Neural-network predictions for known or invented materials (not calculations)

Crystal & Space group & Case & Method & Result \\
\hline
tetragonal K₁₀Fe₄Te₉ & P4₂/nmc, #137 & - & ML-DFT-r2SCAN & mean phonon frequency 105 cm⁻¹ \\
YRu2In7 & I4/mmm & - & ML-DFT-r2SCAN & total solar absorptance of an opaque surface 43.4 % \\
tetragonal ScPt₅Ga & P4/mmm, #123 & - & ML-DFT-r2SCAN & root-mean-square Fermi velocity 4.94 ×10⁵ m/s \\
orthorhombic CsNiGaF₆ & Imma, #74 & - & ML-DFT-HSE06 & index of refraction 1.485 \\
orthorhombic HfNbO₅ & P2₁2₁2₁, #19 & - & ML-r2SCAN+U & shear sound velocity 2.90 km s⁻¹ \\
triclinic Cs₂LiNbS₄ & P1̄, #2 & at 300 K & ML-r2SCAN+rVV10 & constant-volume volumetric heat capacity ρc_v 1.23 MJ/(m³ K) \\
hexagonal Zr₆VBi₂ & P6̄2m, #189 & - & ML-DFT-r2SCAN & cohesive energy of the solid 5.11 eV/atom \\
rhombohedral LiY₂ZrON₃ & R3m, #160 & - & ML-r2SCAN + SOC & r²SCAN energy gap with spin-orbit interaction 1.73 eV \\